Neural-network predictions (not simulated directly).

[ML-r2SCAN] RuB6C (Amm2): maximum harvesting FOM (e_31,f)²/(ε_0ε_r) = 2.0 GPa
[ML-r2SCAN] CdGa4P4S (R3m): maximum harvesting FOM (e_31,f)²/(ε_0ε_r) = 0.1 GPa
[ML-r2SCAN] SrGaSi5O2N7 (P1): maximum harvesting FOM (e_31,f)²/(ε_0ε_r) = 21.1 GPa
[ML-r²SCAN+rVV10 and r²SCAN] BaMgZnSb2 (Ama2): maximum harvesting FOM (e_31,f)²/(ε_0ε_r) = 3.3 GPa
[ML-r2SCAN] MgSi(TeO4)3 (R3c): maximum harvesting FOM (e_31,f)²/(ε_0ε_r) = 0.8 GPa
[ML-r2SCAN] K5Li6B11O22 (C2): maximum harvesting FOM (e_31,f)²/(ε_0ε_r) = 1.1 GPa
[ML-r²SCAN+rVV10 and r²SCAN] Tl3Cu3V2S8 (C2): maximum harvesting FOM (e_31,f)²/(ε_0ε_r) = 0.6 GPa
[ML-r²SCAN+rVV10 and r²SCAN] CdAl2Te2Se2 (C2): maximum harvesting FOM (e_31,f)²/(ε_0ε_r) = 0.3 GPa
[ML-r2SCAN] AgNbO3 (R3m): maximum harvesting FOM (e_31,f)²/(ε_0ε_r) = 47.1 GPa
[ML-r2SCAN] TlAu(IO3)4 (C2): maximum harvesting FOM (e_31,f)²/(ε_0ε_r) = 1.9 GPa
[ML-r²SCAN+rVV10 and r²SCAN] BaCaCdSbAs (Cmc2_1): maximum harvesting FOM (e_31,f)²/(ε_0ε_r) = 1.0 GPa
[ML-r2SCAN] SrPbGeO4 (P2_12_12_1): maximum harvesting FOM (e_31,f)²/(ε_0ε_r) = 0.5 GPa
[ML-r2SCAN] KSbP2S6 (P2_1): maximum harvesting FOM (e_31,f)²/(ε_0ε_r) = 1.3 GPa
[ML-r²SCAN+rVV10 and r²SCAN] Be2TeSe (P-4m2): maximum harvesting FOM (e_31,f)²/(ε_0ε_r) = 1.2 GPa
[ML-r²SCAN+U+rVV10 and HSE06] KVSbF6 (P3): maximum harvesting FOM (e_31,f)²/(ε_0ε_r) = 3.0 GPa
[ML-r²SCAN+U and HSE06] SnTeO4 (I4_1md): maximum harvesting FOM (e_31,f)²/(ε_0ε_r) = 2.2 GPa